According to ML-DFT (r2SCAN), monoclinic B5As3S3 (Cm) has a G of 97 GPa. According to ML-DFT (r2SCAN), trigonal Sc3AgIr2 (P3m1) has a G of 47.4 GPa. According to ML-r2SCAN+rVV10, rhombohedral TlBi3 (R-3m) has a G of 11.9 GPa. According to ML-r2SCAN+rVV10, tetragonal BaScSb (I4/mmm) has a G of 23.6 GPa.